ML-r2SCAN gives BeB$_2$ON$_2$ [No. 156] a static k value of 8. an ML model of a learned potential gives 90.7SiO$_2$–9.3Ta$_2$O$_5$ glass (mol%) a mass density (ρ) of 3.0 g/cm3.